Formula; Method; Remark; Electron barrier [eV]
AuZn(110) (Pm-3m)/barium titanate (010) (Amm2); ML-r²SCAN+rVV10 with HSE06 band edges; this method failed a lab check; 0.22
magnesium(10-11) (P6_3/mmc)/boron arsenide (110) (F-43m); ML-r²SCAN+rVV10 with HSE06 band edges; this method failed a lab check; 1.37
titanium(10-10) (P6_3/mmc)/calcium molybdate (112) (I4_1/a); ML-r²SCAN+rVV10 with HSE06 band edges; this method failed a lab check; 0.37
Ir3Si(001) (I4/mcm)/rubidium tetrachlorozincate (001) (Pnma); ML-r²SCAN+rVV10 with HSE06 band edges; this method failed a lab check; 2.17
zirconium dihydride (101) (I4/mmm)/boron nitride (0001) (P6_3/mmc); ML-r²SCAN+rVV10 with HSE06 band edges; this method failed a lab check; 2.16
zirconium diboride (0001) (P6/mmm)/phosphorus pentoxide (100) (Pnma); ML-r²SCAN+rVV10 with HSE06 band edges; this method failed a lab check; 1.96
trinickel diselenide (10-11) (R32)/magnesium germanium nitride (010) (Pna2_1); ML-r²SCAN+rVV10 with HSE06 band edges; this method failed a lab check; 1.98
hafnium tritelluride (10-1) (P2_1/m)/aluminum fluoride (0001) (R-3c); ML-r²SCAN+rVV10 with HSE06 band edges; this method failed a lab check; 2.47